Compound; Space group; Theory; Remark; Result
BaY2O4; Cmme; ML-r2SCAN; without LO-TO splitting; top optical phonon 590 cm⁻¹
amorphous tin aluminum zinc oxide (Sn0.57Al0.33Zn0.1O1.735); -; ML-r2SCAN; a learned potential made the glass; static dielectric constant 12.9
amorphous silicon magnesium yttrium oxide (Si0.58Mg0.23Y0.19O1.675); -; ML-r2SCAN+rVV10; a learned potential made the glass; formation energy -3.16 eV/atom
amorphous silicon tantalum calcium oxide (Si0.71Ta0.17Ca0.12O1.965); -; ML-r2SCAN+rVV10; a learned potential made the glass; Young's modulus 65 GPa